According to ML-r2SCAN, KNaGd₂F₈ (space group P1) has a hole effective mass m_h* of 20.8 m_e. According to ML-r²SCAN+U+rVV10, NaCdVCl₆ (space group C2/c) has a hole effective mass m_h* of 8.0 m_e. At the ML-r²SCAN+rVV10 level, Ba₃Sr₆MnTe₉Se (space group P1̄) shows a hole effective mass m_h* of 2.49 m_e. At the ML-r²SCAN+rVV10 level, La2H2BrCl3 (space group P3m1) shows a hole effective mass m_h* of 3.5 m_e.